Output of a DFT surrogate for materials that may not exist (not first-principles results):

ML-r2SCAN run on rhombohedral Fe3Nb4Zn (space group R-3m, rhombohedral) finished: transverse sound speed = 2.63 km/s
ML-r2SCAN run on tetragonal La2MgPd3As4 (space group P-4m2, tetragonal) finished: highest plasma frequency = 3.50 eV
ML-r2SCAN+rVV10 run on orthorhombic K10Ba6Si3Sn4Ir3 (space group Cmm2, orthorhombic) finished: elastic constant (C33) = 29 GPa
ML-r2SCAN run on tetragonal Zn4CuNi6Pt (space group P4/mmm, tetragonal) finished: resistivity times mean free path along worst axis = 12.9 ×10⁻¹⁶ Ω m²
ML-r2SCAN run on Se2Ag8Al (space group C2/m) finished: interband ε2 (1.25 eV) = 23.8
ML-r2SCAN run on orthorhombic LaFe4Si2 (space group Pnnm, orthorhombic) finished: highest plasma frequency = 3.44 eV
ML-HSE06 run on Sr3CuVO6 (space group P21212) finished: birefringence = 0.085
ML-r2SCAN+rVV10 run on K3BiSe3 (space group P213) finished: universal anisotropy index = 0.113
ML-r2SCAN run on cubic Ca2LuIrO6 (space group Fm-3m, cubic) finished: wavelength (dip in reflectance) = 516 nm
ML-r2SCAN+rVV10 run on ZnTe(110)/WSi2(001) interface finished: shortest distance across = 2.42 Å
ML-r2SCAN run on orthorhombic ordered CsMg0.5Zn0.5F2 (space group Cmmm, orthorhombic), T = 300 K finished: frequency below which heat is carried (50%) = 37.7 cm-1
ML-r2SCAN+rVV10 run on tetragonal MgAlSb2 (space group I-42d, tetragonal) finished: states at Fermi level = 0.572 per eV per atom
ML-r2SCAN run on triclinic SiAs2Se5 (space group P-1, triclinic) finished: vibrational free energy (100 K) = 23.9 meV/atom
ML-r2SCAN+rVV10 run on Pm-3m Ni3Ge(110) on Fm-3m MgO(100) finished: interface dipole = 1.75 eV
ML-r2SCAN with spin–orbit coupling run on triclinic WO3(N2O4) (space group P1, triclinic) finished: conduction spin splitting = 7.7 meV
ML-r2SCAN with spin–orbit coupling run on Mg4P6ON12 (space group I-43m) finished: r2SCAN gap with the coupling = 4.67 eV
ML-r2SCAN+rVV10 run on rhombohedral ordered Ta0.8Nb0.2Se2 (space group R3m, rhombohedral) finished: elastic constant (C13) = 10 GPa
ML-r2SCAN run on orthorhombic HfTi2N (space group Cmmm, orthorhombic) finished: elastic constant (C44) = 86.7 GPa
ML-r2SCAN run on orthorhombic ordered Rb0.5Na0.5O (space group Cmcm, orthorhombic) finished: predicted gap slope with log volume = -3.54 eV
ML-r2SCAN run on NbIn4Ag3PdPt3 (space group R3m) finished: absorption of a small sphere in water (700 to 1350 nm) = 4.53 μm²/μm³
ML-r2SCAN+U+rVV10 shifted to the HSE06 gap run on trigonal MnPuCl6 (space group P-31m, trigonal) finished: direct absorption at 589 nm = 0.6 per μm
ML-HSEsol, of the electrons alone, at long wavelengths run on tetragonal CdBeSe2 (space group I-42d, tetragonal) finished: birefringence = 0.061
ML-r2SCAN run on orthorhombic MgIrGe (space group Pnma, orthorhombic) finished: elastic constant (C11) = 210 GPa
ML-HSE06 run on (100) orthorhombic ZnYCrS4 surface (space group Imma, orthorhombic), from the bulk band edges finished: electron affinity = 4.35 eV
ML-r2SCAN run on rhombohedral Li20Mn8Fe3Co (space group R3, rhombohedral) finished: interband ε2 (2 eV) = 12.3
ML-r2SCAN run on orthorhombic Ni2CsB2 (space group Pmmn, orthorhombic) finished: resistivity times mean free path along worst axis = 145 ×10⁻¹⁶ Ω m²
ML-r2SCAN+rVV10 with HSE06 band edges run on ZnPtF6(01-12) on top of ZnSnF6(01-12) finished: conduction offset (film less substrate) = -0.51 eV
ML-r2SCAN run on hexagonal Rh3Si3In2 (space group P63/mmc, hexagonal) finished: hydrostatic bulk modulus = 152 GPa
ML-HSE06 run on trigonal Na2Ti7Nb6O30 (space group P3, trigonal) finished: density = 4.22 g/cm³
ML-r2SCAN run on orthorhombic Y4RhGa3 (space group Pmm2, orthorhombic) finished: interband ε2 (5 eV) = 7.62
ML-r2SCAN run on tetragonal Y2ZnTi3O10 (space group I-4m2, tetragonal) finished: largest longitudinal d = 0.3 pC/N
ML-r2SCAN run on tetragonal Mn2AgZn (space group P4mm, tetragonal) finished: daylight through a 10 nm film = 26.4 %